# Values estimated by a neural network for real and hypothetical materials (not calculations)

Compound	Symmetry	Functional	Average electron effective mass [m0]
K<sub>2</sub>Sn<sub>3</sub>Br<sub>8</sub>	C2/m, monoclinic	ML-r2SCAN+rVV10	0.63